{"compound": "Ba2SrMg5Cu2Ir2", "space_group": "P-6m2", "method": "ML-r²SCAN", "reflectivity at 633 nm [%]": 56}